SnInTaO6 (P42nm) by ML-r²SCAN → electron effective mass m* 0.61 m_e
Na3CuTa4O12 (R3, No. 146) by ML-r²SCAN → predicted band gap 1.17 eV
interface between largely disordered IrMg and a-ZrO2 by ML-r²SCAN (remark: a learned potential made the glass) → unrelaxed W_sep 3.94 J/m2
amorphous Ir53Mg31W16 oxide by ML-r2SCAN with HSE06's shift (remark: a learned potential made the glass; this method failed a lab check) → predicted Tauc bandgap Eg 3.78 eV
tantalum dioxide (110) (P4_2/mnm) with a TiGa3(001) (I4/mmm) overlayer by ML-r2SCAN+rVV10 (remark: this method failed a lab check) → work of interfacial separation 1.80 J/m2
C6H12MgO14P2 (P2_1, No. 4) by ML-r2SCAN+rVV10 → hole effective mass mh* 11.3 m_e
SiTaTe4 (Cmce, No. 64) by ML-r2SCAN+rVV10 → rigidity modulus 18.9 GPa
Ca14CdZnO16 (Pmmm, No. 47) by ML-r2SCAN+U → predicted band gap 3.35 eV
Ca4PtPb3 (P4/mmm, No. 123), Pb and Pt on each other's sites, charge: 0 by ML-r²SCAN → ΔE for site exchange of a nearby atom pair 0.46 eV
Pa-3 PdSb2(100) on P3221 SiO2(10-11), fit 2 by ML-r2SCAN+rVV10 (remark: this method failed a lab check) → work of interfacial separation 1.34 J/m2
VNi3/germanium(100) by ML-r2SCAN with HSE06 band edges (remark: this method failed a lab check) → Schottky barrier to the conduction band 0.56 eV
Li2ZnGa (F-43m), (331) surface by ML-r²SCAN → electron work function 3.47 eV
amorphous Si97Ca3 oxide by ML-r2SCAN+rVV10 (remark: a learned potential made the glass) → modulus of elasticity 69 GPa
AuCu/indium phosphide (100) by ML-r2SCAN with HSE06 band edges (remark: this method failed a lab check) → Schottky barrier to the conduction band 0.44 eV
PbCl2-type calcium fluoride, S_{F} center by ML-HSE06 (remark: further charges may be stable) → transition level ε(+1/0) measured from the VBM 3.53 eV
Cr7Co4Ga (P4/mmm, No. 123), (113) facet by ML-r²SCAN → γ_surf 2.37 J/m2